Machine-learning estimates, not calculations

Crystal	Functional	Remark	Result
niobium monoxide (100) [Pm-3m]/AgIn<sub>5</sub>Se<sub>8</sub>(001) [P-42m] stack	ML-predicted r2SCAN+rVV10	this method failed a lab check: work of separation	work of interfacial separation 2.33 J m-2
zinc diselenide (100) [Pa-3]/sodium chloride (100) [Fm-3m] stack	ML-predicted r2SCAN+rVV10	-	work of interfacial separation 0.21 J m-2
chromium aluminum carbide (0001) [P6<sub>3</sub>/mmc]/InSiTe<sub>3</sub>(0001) [P-31m] stack	ML-predicted r2SCAN+rVV10	this method failed a lab check: work of separation	work of interfacial separation 2.28 J m-2
ruthenium aluminide (110) on top of litharge-structured lead(II) oxide (001)	ML-predicted r2SCAN+rVV10	this method failed a lab check: a work of adhesion's change between two substrates	work of separation (WoS) 0.95 J m-2